Machine-learning estimates for real and hypothetical materials

ML-r2SCAN+rVV10 on a learned potential's paths run on YAl2ThO5N (Pmc21), Y migration by the vacancy mechanism, charge: 2, path: the easiest finished: migration barrier = 3.98 eV
ML-HSE06 on a learned potential's paths run on CsThSe2F (P21/m), F migration by the interstitial mechanism, charge: -1, path: the easiest finished: migration barrier = 0.49 eV
ML-r2SCAN on a learned potential's paths run on Cu3O (Pmmn), Cu migration by the interstitial mechanism, path: the easiest finished: migration barrier = 0.18 eV
ML-HSE06 on a learned potential's paths run on ZnS (F4̄3m), Zn interstitial migration, ion charge: 2, path: the easiest finished: migration barrier = 0.69 eV
ML-r2SCAN on a learned potential's paths run on Pb₄ZrTi₃O₁₂ (I4mm), Pb interstitial migration, ion charge: 2, path: the easiest finished: migration barrier = 0.10 eV
ML-HSE06 on a learned potential's paths run on Bi2Te2Se (R-3m), Se migration by the vacancy mechanism, charge: -2, path: the easiest finished: migration barrier = 1.54 eV
ML-HSE06 on a learned potential's paths run on ordered Cd₀.₂Zn₀.₈O (R3m), vacancy-mediated Zn self-diffusion, ion charge: 2, path: the easiest finished: migration barrier = 1.09 eV
ML-r2SCAN on a learned potential's paths run on CsBi(SO₄)₂ (R3̄), vacancy-mediated O self-diffusion, ion charge: -2, path: the easiest finished: migration barrier = 0.69 eV
ML-r2SCAN on a learned potential's paths run on SrRhZn₃ (P4/nmm), vacancy-mediated Sr self-diffusion, path: the easiest finished: migration barrier = 1.08 eV
ML-HSE06 on a learned potential's paths run on ScGa₃Te₃Se₃ (P2₁/m), Sc interstitial migration, ion charge: 3, path: the easiest finished: migration barrier = 1.25 eV
ML-r2SCAN+rVV10 on a learned potential's paths run on ordered Hf₂Te₀.₇₅Se₂.₂₅ (P6/mmm), vacancy-mediated Te self-diffusion, path: the easiest finished: migration barrier = 2.34 eV
ML-HSE06 on a learned potential's paths run on InAlHfO₅ (P1̄), vacancy-mediated Hf self-diffusion, ion charge: 3, path: the easiest finished: migration barrier = 2.86 eV